# Output of a DFT surrogate for materials that may not exist

Q: What does ML-r2SCAN give for BaMg₃Ag in P2₁/m?
A: The plasma frequency is 3.5 eV.

Q: What does ML-r²SCAN+rVV10 with HSE06 band edges give for a cubic HfIr₃ (110)/trigonal SrSb₂O₆ (11-20) Schottky contact (remark: this method failed a lab check)?
A: The electron barrier is 0.9 eV.

Task: estimate the ML-r2SCAN result for CeSn3O8 in R-3m.
Answer: shear modulus 65 GPa

Q: What does ML-r2SCAN give for Ta₂NbAl in P4/mmm?
A: The shear modulus is 78 GPa.

Q: What does ML-HSE06 on a learned potential's paths give for S migration by the vacancy mechanism in Ba2HfS4 in I4/mmm (charge: -2, path: the easiest)?
A: The migration barrier is 0.7 eV.

Task: estimate the ML-r2SCAN result for Lu₄ZnNiO₈ in P-3m1.
Answer: energy of formation -3.1 eV per atom

Q: What does ML-r²SCAN+U give for the (010) surface of Zn3V2O8 in Cmce?
A: The surface energy is 0.8 J/m².

Task: estimate the ML-r2SCAN result for a dilute Ni solute in Co (cobalt) in P6₃/mmc.
Answer: heat of solution from its element 0.1 eV

Task: estimate the ML-r²SCAN+rVV10 result for Cmcm BaPd(010) on Cc Ga2S3(010) (remark: this method failed a lab check).
Answer: work of separation 1.4 J/m²

Task: estimate the ML-r2SCAN result for HfZrInC(01-13) in P-3m1.
Answer: surface energy 1.9 J/m²

Task: estimate the ML-r²SCAN+rVV10 result for amorphous Y₀.₅₉Ta₀.₄₁O₁.₉₁ (remark: a learned potential made the glass).
Answer: density 6.7 g/cm³

Task: estimate the ML-HSE06 with spin–orbit coupling result for In0.5Ga0.5As0.3125P0.6875/In0.0625Al0.4375Ga0.5As0.5P0.5 on Ge(110) (remark: this method failed a lab check).
Answer: hole barrier from the first layer into the second 0.2 eV

Q: What does ML-r²SCAN+rVV10 with HSE06 band edges give for an orthorhombic Ag₃Sn (100)/tetragonal KAgO (101) Schottky contact (remark: this method failed a lab check)?
A: The electron barrier is 1.0 eV.

Task: estimate the ML-r²SCAN+rVV10 result for the interface between Pt (111) and Li-terminated γ-LiAlO2-structured LiAlO₂ (101) (remark: this method failed a lab check).
Answer: work of separation 0.8 J/m²

Task: estimate the ML-r2SCAN result for Zn₉Cd₄Si₄Te₁₄Se in P2.
Answer: predicted band gap 1.1 eV

Q: What does ML-HSE06 with spin–orbit coupling give for the In₀.₅Ga₀.₅As₀.₅Sb₀.₅/InAlP (In content 87.5%) interface, coherently strained to (001)-oriented In₀.₅Al₀.₅As (remark: this method failed a lab check)?
A: The hole barrier from the first layer into the second is 1.0 eV.